A fitted model's guesses for materials that may not exist.

ML-r2SCAN+U run on BiFeVSe₅ in P1̄ finished: distance to the next valence band of its spin = 0.097 eV
ML-r2SCAN+U+rVV10 run on FeMoF₃ in C2/m finished: distance to the next valence band of its spin = 0.173 eV
ML-DFT-r2SCAN run on Fr₂Rh₂US₆ in C2/m finished: distance to the next valence band of its spin = 0.044 eV
ML-r2SCAN+U+rVV10 run on Cs₂InCrCl₆ in Fm3̄m finished: distance to the next valence band of its spin = 0.795 eV
ML-DFT-r2SCAN run on Cs₄OsO₄ in C2/m finished: distance to the next valence band of its spin = 0.083 eV
ML-r2SCAN+rVV10 run on InCeP₂Se₆ in P2₁/c finished: distance to the next valence band of its spin = 0.001 eV
ML-DFT-r2SCAN run on RaRuO₃ in Cmcm finished: distance to the next valence band of its spin = 0.015 eV
ML-r2SCAN+U run on Cs₂NiH₄ in I4/mmm finished: distance to the next valence band of its spin = 0.291 eV